formula; symmetry; theory; luminous transmittance T_lum for a 10 nm thin film [%]
Ba2YAl2Ga18Pt9Rh4; R-3m, rhombohedral; ML-r²SCAN; 27.3